Source of all values: a machine-learned model estimating the named method's output, not calculations or measurements. Some random noise has been added.

What does estimated HSE06 give for the binding energy (energy released when two neutral defects form a neutral pair) of a vacancy on the Si sublattice in the first coordination shell of a single Br atom replacing O in ZrSiO4? 9.5 eV.
The estimated HSE06 result for the binding energy (drop in energy from two distant neutral defects to one neutral pair) of vanadium substituting for Mg and Ge substituting for Mg in adjacent positions in the MgO (Fm-3m) lattice is 1.64 eV.
Within the estimated HSE06 approximation, the pairing energy (isolated neutral defects minus neutral pair, positive if bound) for the Be-on-Ga substitution immediately neighbouring Mn at an interstitial site in GaSb takes the value 1.3 eV.
The table lists the estimated HSE06 binding energy (energy released when two neutral defects form a neutral pair) for an empty In lattice site in the first coordination shell of W on the In sublattice in In0.5Ga0.5As, with In and Ga in alternate (001) planes (the real alloy is mostly random) as 0.1 eV.
For reference, the estimated HSE06 pair binding strength (energy by which the neutral pair lies below its separate neutral constituents) for the La_Zr substitutional defect adjacent to the Sc_i defect in ZrSiO4 is about 6.1 eV.
Property: defect-pair binding energy; system: a single In vacancy in crystalline InGaZnO4, with Ga and Zn ordered in rows after capturing a single Fe interstitial (remark: all defects neutral); estimated HSE06 value: 6.6 eV.
Result for one Mo atom adsorbed on the sheet adjacent to one Nb atom adsorbed on the sheet in monolayer WSe2, estimated HSE06 level, pair binding energy (energy of the isolated neutral defects minus that of the neutral pair): 1.08 eV.
With estimated HSE06, the pair binding energy (neutral charge states, negative if unbound) for the nearest-neighbour pair of Cu at an interstitial site and the Co interstitial in zinc-blende ZnS is about 0.6 eV.
Note that the estimated HSE06 association energy (energy released on pairing, with all species neutral) for the nearest-neighbour configuration of Zr at an interstitial site and the O monovacancy in wurtzite BeO is 2.6 eV.
For the 1NN complex of the N_S substitutional defect with a vacancy left by a missing Zn atom in ZnS (F-43m), the pair binding energy (neutral charge states, negative if unbound) at the estimated HSE06 level of theory is about 0.4 eV.
Using estimated HSE06, we find that the pair binding energy (neutral charge states, negative if unbound) for a complex of F at a site normally held by O and Sr at a site normally held by Ti at nearest-neighbour separation in rutile TiO2 is 3.4 eV.
Estimated complex binding energy (sum of the two neutral formation energies minus that of the neutral pair) for a single N vacancy paired with Cd on the Al sublattice at nearest-neighbour distance in wurtzite AlN (estimated HSE06): 5.18 eV.
The predicted pair stabilization energy (energy saved by combining two neutral defects into a neutral complex) for one Ta atom in place of a host N atom paired with an interstitial Ta atom at nearest-neighbour distance in Si2N2O, using estimated HSE06, is 1.3 eV.
